Estimates, from a fitted model

For each compound: ML-estimated refractive index; ML-estimated volume per atom [Å³]; ML-estimated Debye temperature θ_D [K]
KCdBr3 [P63/mmc] 1.80 30.6 149
Cl1 H5 Hg3 O5 Rh1 2.02 12.76 197
Ga1 K1 O4 Si1 1.58 14.71 414
CaMg(GeO3)2 1.78 11.73 519
C2 Ge2 O13 Sr5 1.70 13.97 394
Cd2 H8 N2 O12 Te3 1.81 11.75 260
trigonal Ag2 F6 H8 Sn1 [P3̄m1, no. 164] 1.55 11.29 199
Ge₀.₅Sn₁.₅SeS₃ 2.59 26.1 196